These calculated values have been blurred a little, so none is exact

| Crystal | Space group | System | Theory | Remark | Result |
|---|---|---|---|---|---|
| m-hafnium dioxide | - | niobium substitutional on hafnium complexed with a scandium substitutional on hafnium | approximate HSE06 | - | E_b (E_F = E_v + E_g/2, > 0 is attractive) 0.53 eV |
| quartz (silicon dioxide) | P3_221, trigonal | boron substitutional on silicon complexed with a sodium interstitial defect | approximate HSE06 | the host may rearrange around B_Si–Na_i(-2); some electrons of B_Si–Na_i(-2) may be the host's own; the host may rearrange around Na_i(-1) | E_b (B_{Si}⁻ + Na_{i}⁻ → (B_{Si}-Na_{i})²⁻, > 0 is attractive) -0.06 eV |